README: all listed values are machine-learned estimates of what the stated method would give and should not be cited as calculations or measurements. Some random noise has been added.

Q: What is the ML-estimated HSE06 hybrid DFT incremental binding energy (separate cluster and interstitial minus the combined complex, all neutral) for the Pt interstitial trapped by a vacancy decorated with two In on adjacent substitutional sites in diamond-cubic Ge (Fd-3m)? A: about 3.1 eV.
The ML-estimated r2SCAN meta-GGA functional places the relaxed separation work for Pb(111) on B-terminated TaB2(0001) with 10.8 atoms/nm² of B trapped beneath the film (remark: not checked against measurements) at 0.6 J m⁻².
ML-estimated HSE06 hybrid DFT pair binding energy (neutral defects, isolated defects minus complex) for a Se_{O}-Sr_{Y} pair in C-type yttria: 0.5 eV.
The ML-estimated HSE06 hybrid DFT result for the interstitial-to-cluster binding energy of an interstitial Zn atom held at a monovacancy with two Al substituted in its first shell in diamond-cubic Ge (remark: all defects neutral) is 3.12 eV.
In the ML-estimated HSE06 hybrid DFT description of a monovacancy with one Te substituted in its first shell in diamond-cubic Ge after capturing a single Pt interstitial, the interstitial detachment energy (cost of moving the added interstitial far from the cluster, all species neutral) is about 3.4 eV.
Question: For Cr on Zn's site next to interstitial S in wurtzite ZnO (P63mc), what is the binding energy (neutral pair from neutral constituents, energy cost of separating the pair) in ML-estimated HSE06 hybrid DFT? Answer: 2.7 eV.
Question: For a substitutional As atom at the interface of Si(111) with an overlayer of NbNi3 (remark: an idealized interface), what is the segregation energy per dopant atom in ML-estimated r2SCAN meta-GGA? Answer: -0.43 eV.
